ML-r²SCAN+rVV10 predicts that the Al2Se3 bilayer (remark: this method failed a lab check) has a work of separation of 0.25 J/m².

ML-r²SCAN+rVV10 gives the Ta3Te2 bilayer (remark: this method failed a lab check) a work of separation of 0.46 J/m².

ML-r²SCAN+rVV10 predicts that the MnSeS4 bilayer (remark: this method failed a lab check) has a work of separation of 0.30 J/m².

ML-r²SCAN+rVV10 gives bilayer 1T′-IrS2 (remark: this method failed a lab check) a work of separation of 0.56 J/m².